Predictions of a model fitted to DFT for possibly hypothetical materials (not calculations):

[ML-r²SCAN] CoTi2Zr (space group Cmcm): r.m.s. Fermi speed = 2.36 ×10⁵ m/s
[ML-r²SCAN] BiNi2Hf2 (space group P4/mbm): r.m.s. Fermi speed = 4.72 ×10⁵ m/s
[ML-r²SCAN+rVV10] NiCoSnS4 (space group P4122): r.m.s. Fermi speed = 2.16 ×10⁵ m/s
[ML-r²SCAN] Re3GaInTi6Sr (space group Pmmm): r.m.s. Fermi speed = 3.04 ×10⁵ m/s
[ML-r²SCAN] HfTa4Si (space group P4/mcc): r.m.s. Fermi speed = 3.06 ×10⁵ m/s
[ML-r²SCAN] Ag6SiF12 (space group R-3): r.m.s. Fermi speed = 0.661 ×10⁵ m/s
[ML-r²SCAN] Ba2Mg15Ta7Ga10 (space group Pmmm): r.m.s. Fermi speed = 3.49 ×10⁵ m/s
[ML-r²SCAN+rVV10] Cu2LaSbSe7 (space group P2): r.m.s. Fermi speed = 2.56 ×10⁵ m/s
[ML-r²SCAN] Ni4Cu3Zr2Mg5 (space group Imm2): r.m.s. Fermi speed = 4.07 ×10⁵ m/s
[ML-r²SCAN] Rh2Ga2Ag (space group C2/m): r.m.s. Fermi speed = 6.47 ×10⁵ m/s
[ML-r²SCAN] FeNbSi2 (space group P3m1): r.m.s. Fermi speed = 2.56 ×10⁵ m/s
[ML-r²SCAN] Sn3Ag4Ba2Sb (space group P-4m2): r.m.s. Fermi speed = 6.05 ×10⁵ m/s